Approximate values: calculated results with some random noise added.

If you need the (0/3-) CTL above the VBM for a pair made of a missing strontium atom and a sodium-for-strontium substitution in antiferrodistortive strontium titanium oxide (remark: sensitive to the host's soft mode; the perfect host can distort, which the reference lacks; the host may rearrange around Na_Sr–v_Sr(0)), approximate r²SCAN gives -0.29 eV.
Note that the approximate r²SCAN (4-/5-) CTL above the VBM for C on Al's site next to Y on Al's site in α-Al2O3 (R-3c) (remark: C_Al–Y_Al(-4) has rearranged away from the named sites; the host may rearrange around C_Al–Y_Al(-4); C_Al–Y_Al(-5) can rearrange into a lower defect; C_Al–Y_Al(-5) has rearranged away from the named sites; the host may rearrange around C_Al–Y_Al(-5); C_Al–Y_Al(-5) may not be converged) is about 6.47 eV.
Based on approximate HSE, the (0/2-) CTL above the VBM for a pair made of a strontium-for-zirconium substitution and a germanium-for-zirconium substitution in m-zirconium oxide (remark: the host may rearrange around Ge_Zr–Sr_Zr(0)) is estimated at 1.28 eV.
Entry for the fluorite-type CaF2(110)–Y(0001) interface (remark: this method failed a lab check: a work of adhesion's change between two substrates): approximate r2SCAN+rVV10 separation work = 0.93 J m⁻².
In the approximate dielectric-dependent hybrid with spin–orbit coupling description of SrSnxTi1−xO3 (x = 0.5)/BiAlxLu1−xO3 (x = 0.25) grown on SrSn0.5Ti0.5O3(001), the valence band step from the second layer to the first layer is about -0.63 eV.
Within approximate HSE, the (+/0) CTL below the CBM for C on Si's site next to interstitial H in 4H-SiC (P63mc) comes to about 1.93 eV.
For Sb in place of As or P at the interface of In0.5Ga0.5As on InP(001) (1.43×10¹⁴ per cm²), the approximate HSE ΔE_seg (In0.5Ga0.5As bulk → interface) is 0.03 eV.
Approximate r²SCAN puts the work of separation W_sep without relaxation for a crystalline HfW gate on a-HfO2, with 4.5 interfacial O atoms per nm² (remark: a learned potential made the glass) at 3.1 J m⁻².
Approximate HSE (4+/3+) CTL above the VBM for a pair made of a sodium-for-magnesium substitution and a nitrogen-for-oxygen substitution in MgO (magnesium monoxide) (remark: N_O–Na_Mg(+4) may not be converged): about 0.27 eV.
Property: energy change on moving the impurity from bulk germanium to the interface; system: Zn substituting for Ge or Si at the Ge/Si(110) heterointerface (1.59×10¹⁴ atoms/cm²); approximate HSE value: about 0.1 eV.
The table lists the approximate r²SCAN energy barrier for migration along [0 1 0] for N migration by the vacancy mechanism in ZrO2 (P21/c, monoclinic, on O's site, paired with a vacancy of O, charge -1) as about 3.0 eV.
This section concerns the co-doped W Σ13(134) GB (S_W at the open site, P_W at the tight site), whose segregation energy per defect in approximate r²SCAN is about -2.1 eV.
The approximate HSE result for the binding energy Eb (energy released on pairing) for Fermi energy at the conduction band edge of Mo on In's site next to interstitial O in bixbyite In2O3 (Ia-3) is about 2.24 eV.
For the ideal work of separation (W_sep) of Ca2ZnN2(001) covered by Ag(111) (remark: this method failed a lab check: work of separation), approximate r2SCAN+rVV10 yields about 0.7 J m⁻².
The ΔE_seg (In0.25Ga0.75As bulk → interface) that approximate r²SCAN assigns to C in place of As at the interface of In0.25Ga0.75As on GaAs(001) (1.56×10¹⁴ per cm²) is about -0.07 eV.
The approximate r²SCAN value of the ΔE_seg (AlN bulk → interface) for the AlN/GaN(0001) heterostructure with an interfacial N atom replaced by Bi (2.85×10¹⁴ atoms/cm²) is about -2.01 eV.
If approximate r²SCAN is used for silicon-vacancy-assisted migration of silicon-site boron in fluorite-type nickel disilicide, the resulting migration barrier in all three dimensions is 1.7 eV.
Q: What is the approximate HSE binding energy Eb (energy released on pairing) for Fermi energy at the valence band edge for a pair made of a manganese-for-gallium substitution and a carbon-for-nitrogen substitution in GaN (gallium mononitride) (remark: the host may rearrange around C_N(+3))? A: about 0.82 eV.
